Estimates only: a machine-learned model predicted what each named method would give, and no value below is a calculation or measurement. Some random noise has been added.

The entry for Ag(111) bonded to anti-rutile-type Ti2N(101) with Cl at an areal density of 9.7 nm^-2 in between (remark: this method has passed no lab check, and failed one on pairs that react) records the ML-predicted r2SCAN+rVV10 work of adhesion (energy per area to part the interface into relaxed surfaces, leaving the impurity where the energy is lower) as 0.8 J/m².
Our ML-predicted HSE06 estimate of the defect-defect binding energy for a vacant N site and an interstitial Mo atom on neighbouring sites in bulk hexagonal BN (remark: all defects neutral) is about 3.7 eV.
The ML-predicted r2SCAN value of the interfacial segregation energy for the Na (bcc)/Si(001) heterointerface hosting Na at an interstitial site (remark: an idealized interface) is -1.01 eV.
Turning to Cr at a site normally held by Ti adjacent to Se substituting for O in anatase TiO2, the ML-predicted HSE06 pair stabilization energy (energy saved by combining two neutral defects into a neutral complex) amounts to 1.21 eV.
Based on ML-predicted HSE06, the pair binding energy (energy of the isolated neutral defects minus that of the neutral pair) for an extra Pd atom between lattice sites next to O at an interstitial site in Si is estimated at -0.08 eV.
Q: What is the ML-predicted r2SCAN interfacial dopant segregation energy for S on a host lattice site where Rh meets Ge(110) (remark: an idealized interface)? A: about -2.53 eV.
Modelling a dopant-vacancy complex of composition Zn4V in silicon with an interstitial H atom attached with ML-predicted HSE06, one finds that the attachment energy (one extra neutral interstitial joining a neutral cluster, positive if bound) is 2.2 eV.
Next is Bi on the Si sublattice at the Ga/Si(110) interface (remark: an idealized interface), where ML-predicted r2SCAN puts the interface segregation energy at -1.59 eV.
Turning to Cr(110) on MgO(110) (rock salt structure) with 8.0 S atoms per square nanometre trapped beneath the film (remark: not checked against measurements), the ML-predicted r2SCAN relaxed film-substrate work of separation amounts to 0.5 J/m².
For a system consisting of Cd substituting for Y immediately neighbouring substitutional Mn on the Y site in bixbyite Y2O3, the ML-predicted HSE06 defect-pair binding energy (all species neutral, positive for attraction) is 1.4 eV.
ML-predicted HSE06 pairwise binding energy for the nearest-neighbour configuration of the Ta_i defect and a single Li atom replacing Si in SiGe, ordered as zinc blende (the real alloy is random) (remark: all defects neutral): about 2.5 eV.
Next is an overlayer of Au(001) on CuAl2-type W2B(101) with Si at 4.3 atoms per nm² at the buried interface (remark: not checked against measurements), where ML-predicted r2SCAN puts the relaxed work of separation (impurity left on the energetically preferred surface) at about 1.8 J/m².
For substitutional Sb at the interface that SiGe(001) forms with Rh2Si (Co2Si type) (remark: an idealized interface), we find the ML-predicted r2SCAN segregation energy (best interface site versus semiconductor bulk, negative values favour pile-up) to be -1.0 eV.
If ML-predicted HSE06 is used for O at an interstitial site in the first coordination shell of Ti occupying one Ga site in GaAs (F-43m), the resulting binding energy (energy released when two neutral defects form a neutral pair) is 1.8 eV.
For the O interstitial trapped by a monovacancy with three Al substituted in its first shell in Ge (Fd-3m), the trapping energy (energy released when the neutral cluster binds one more neutral interstitial) expected from ML-predicted HSE06 is 4.5 eV.
